Ge$_3$ZrO$_8$ (space group P$\bar{1}$), migration of the O vacancy, ion charge: -2, path: the easiest by ML-r²SCAN on a learned potential's paths → activation energy for migration 1.07 eV
Tl3NpPu2Se6 (space group C2/m), Tl migration by the vacancy mechanism, charge: 1, path: the easiest by ML-HSE06 on a learned potential's paths → activation energy for migration 0.68 eV
SrCuO$_2$ (space group P4/mmm), migration of the Sr vacancy, ion charge: 2, path: the easiest by ML-HSE06 on a learned potential's paths → activation energy for migration 2.10 eV
Na$_2$Sr(NO$_3$)$_4$ (space group P2$_1$/c), migration of the Na vacancy, ion charge: 1, path: the easiest by ML-HSE06 on a learned potential's paths → activation energy for migration 0.58 eV
Ra$_2$TiS$_4$ (space group P1), migration of the S vacancy, ion charge: -2, path: the easiest by ML-HSE06 on a learned potential's paths → activation energy for migration 0.73 eV
Mg$_4$Cu$_5$Al (space group P4/mmm), diffusion of interstitial Cu, path: the easiest by ML-r²SCAN on a learned potential's paths → activation energy for migration 0.12 eV
Ca$_8$UWN$_8$O$_2$ (space group Pnma), migration of the O vacancy, ion charge: -2, path: the easiest by ML-r²SCAN on a learned potential's paths → activation energy for migration 2.46 eV
PbZrO$_3$ (space group Amm2), migration of the O vacancy, ion charge: -2, path: the easiest by ML-HSE06 on a learned potential's paths → activation energy for migration 0.49 eV
Y$_2$Ni$_2$O$_5$ (space group C2/m), migration of the Y vacancy, ion charge: 2, path: the easiest by ML-HSE06 on a learned potential's paths → activation energy for migration 2.02 eV
Au (space group P6$_3$/mmc), diffusion of interstitial Au, path: the easiest by ML-r²SCAN on a learned potential's paths → activation energy for migration 0.16 eV
CdS (space group F-43m), S migration by the interstitial mechanism, path: the easiest by ML-r²SCAN+rVV10 on a learned potential's paths → activation energy for migration 0.42 eV
LaYAsTe (space group R3m), Te migration by the vacancy mechanism, path: the easiest by ML-r²SCAN+rVV10 on a learned potential's paths → activation energy for migration 2.34 eV